Surrogate-model predictions for known or invented materials (not simulated directly):

With ML-r²SCAN+U, we obtain for Cu2As2O7 (space group P21/c) (at 300 K) a lattice thermal conductivity κ_pure of isotopically pure material of 2.1 W m⁻¹ K⁻¹.
With ML-DFT-HSE06, we obtain for the (10-13) surface of MgB2C2 (space group P-3m1) (from the bulk band edges) a valence band maximum below the vacuum level of 4.3 eV.